Within ML-r²SCAN+rVV10, the CuZn(110)–PdSi(111) (MnP structure) interface (remark: this method failed a lab check) is found to have a work of adhesion (at most twice the metal's surface energy) of 2.57 J/m².
Pt(111) on MoN(10−11) (δ-MoN structure) was studied in ML-r²SCAN+rVV10 (remark: this method failed a lab check), where its work of adhesion (at most twice the metal's surface energy) equals 3.80 J/m².
Within ML-r²SCAN+rVV10, the Ag(001)–NaTaO₃(001) (orthorhombic perovskite structure) interface (remark: this method failed a lab check) is found to have a work of adhesion (at most twice the metal's surface energy) of 0.61 J/m².
Within ML-r²SCAN+rVV10, the Zn(0001)–NbN(110) (rock salt structure) interface (remark: this method failed a lab check) is found to have a work of adhesion (at most twice the metal's surface energy) of 1.13 J/m².
Within ML-r²SCAN+rVV10, the Al(111)–CaO(001) (rock salt structure) interface (remark: this method failed a lab check) is found to have a work of adhesion (at most twice the metal's surface energy) of 0.81 J/m².
the Ti(0001)–LiGaO₂(010) (β-NaFeO2 structure) interface was studied in ML-r²SCAN+rVV10 (remark: this method failed a lab check), where its work of adhesion (at most twice the metal's surface energy) equals 3.11 J/m².
the Sb(0001)–PtSi(111) (MnP structure) interface was studied in ML-r²SCAN+rVV10 (remark: this method failed a lab check), where its work of adhesion (at most twice the metal's surface energy) equals 0.60 J/m².
Sn(100) on CuAlO2(01−12) (delafossite structure) was studied in ML-r²SCAN+rVV10 (remark: this method failed a lab check), where its work of adhesion (at most twice the metal's surface energy) equals 0.63 J/m².
the Pt(001)–W₅Si₃(101) (W5Si3 structure) interface was studied in ML-r²SCAN+rVV10 (remark: this method failed a lab check), where its work of adhesion (at most twice the metal's surface energy) equals 5.0 J/m².
Zr(0001) on Ti-ended Ti2SC(0001) (211 MAX structure) was studied in ML-r²SCAN+rVV10 (remark: this method failed a lab check), where its work of adhesion (at most twice the metal's surface energy) equals 3.81 J/m².
the K(110)–N-ended TaN(101̄2) (tungsten carbide structure) interface was studied in ML-r²SCAN+rVV10 (remark: this method failed a lab check), where its work of adhesion (at most twice the metal's surface energy) equals 0.269 J/m².
Within ML-r²SCAN+rVV10, the Nb(110)–NiGe(011) (MnP structure) interface (remark: this method failed a lab check) is found to have a work of adhesion (at most twice the metal's surface energy) of 3.43 J/m².
Within ML-r²SCAN+rVV10, the Y(0001)–Ta-ended TaN(0001) (ε-TaN structure) interface (remark: this method failed a lab check) is found to have a work of adhesion (at most twice the metal's surface energy) of 2.36 J/m².
the Ag(111)–VN(001) (rock salt structure) interface was studied in ML-r²SCAN+rVV10 (remark: this method failed a lab check), where its work of adhesion (at most twice the metal's surface energy) equals 1.36 J/m².
Pd(111) on ZnO(10−10) (wurtzite structure) was studied in ML-r²SCAN+rVV10 (remark: this method failed a lab check), where its work of adhesion (at most twice the metal's surface energy) equals 1.75 J/m².
Within ML-r²SCAN+rVV10, the NiAl(110)–Sr₂TiO₄(001) (K2NiF4 structure) interface (remark: this method failed a lab check) is found to have a work of adhesion (at most twice the metal's surface energy) of 1.16 J/m².
Within ML-r²SCAN+rVV10, the Rh(001)–Hf-ended SrHfO₃(010) (orthorhombic perovskite structure) interface (remark: this method failed a lab check) is found to have a work of adhesion (at most twice the metal's surface energy) of 1.78 J/m².
the Al(111)–SrO(001) (rock salt structure) interface was studied in ML-r²SCAN+rVV10 (remark: this method failed a lab check), where its work of adhesion (at most twice the metal's surface energy) equals 0.89 J/m².
Within ML-r²SCAN+rVV10, the Os(0001)–NbB(111) (CrB structure) interface (remark: this method failed a lab check) is found to have a work of adhesion (at most twice the metal's surface energy) of 5.1 J/m².
the Ru(0001)–Mo₅Si₃(101) (W5Si3 structure) interface was studied in ML-r²SCAN+rVV10 (remark: this method failed a lab check), where its work of adhesion (at most twice the metal's surface energy) equals 4.90 J/m².
Within ML-r²SCAN+rVV10, the Cu₃Au(111)–ZrC(001) (rock salt structure) interface (remark: this method failed a lab check) is found to have a work of adhesion (at most twice the metal's surface energy) of 2.29 J/m².
Within ML-r²SCAN+rVV10, the Ir(001)–HfSi₂(101) (C49 structure) interface (remark: this method failed a lab check) is found to have a work of adhesion (at most twice the metal's surface energy) of 5.1 J/m².
Within ML-r²SCAN+rVV10, the AgMg(110)–TiN(110) (rock salt structure) interface (remark: this method failed a lab check) is found to have a work of adhesion (at most twice the metal's surface energy) of 2.16 J/m².
Co(0001) on AlN(10−10) (wurtzite structure) was studied in ML-r²SCAN+rVV10 (remark: this method failed a lab check), where its work of adhesion (at most twice the metal's surface energy) equals 2.42 J/m².
Within ML-r²SCAN+rVV10, the Pd(001)–Ti-ended Ti₂SnC(0001) (211 MAX structure) interface (remark: this method failed a lab check) is found to have a work of adhesion (at most twice the metal's surface energy) of 4.14 J/m².
Ni(111) on VN(001) (rock salt structure) was studied in ML-r²SCAN+rVV10 (remark: this method failed a lab check), where its work of adhesion (at most twice the metal's surface energy) equals 2.61 J/m².
Within ML-r²SCAN+rVV10, the Cu₃Au(111)–Hf-ended SrHfO₃(101) (orthorhombic perovskite structure) interface (remark: this method failed a lab check) is found to have a work of adhesion (at most twice the metal's surface energy) of 1.21 J/m².
Within ML-r²SCAN+rVV10, the Pt₃Sn(111)–TaN(110) (rock salt structure) interface (remark: this method failed a lab check) is found to have a work of adhesion (at most twice the metal's surface energy) of 3.38 J/m².
Within ML-r²SCAN+rVV10, the Pb(111)–ScN(001) (rock salt structure) interface (remark: this method failed a lab check) is found to have a work of adhesion (at most twice the metal's surface energy) of 0.76 J/m².
Within ML-r²SCAN+rVV10, the Os(0001)–Ti-ended Ti₂GaC(0001) (211 MAX structure) interface (remark: this method failed a lab check) is found to have a work of adhesion (at most twice the metal's surface energy) of 6.0 J/m².
Within ML-r²SCAN+rVV10, Pt3Sn(111) on Y2Si2O7(111) (thortveitite structure) (remark: this method failed a lab check) is found to have a work of adhesion (at most twice the metal's surface energy) of 0.86 J/m².
the Mg(0001)–SrF₂(111) (fluorite structure) interface was studied in ML-r²SCAN+rVV10 (remark: this method failed a lab check), where its work of adhesion (at most twice the metal's surface energy) equals 0.356 J/m².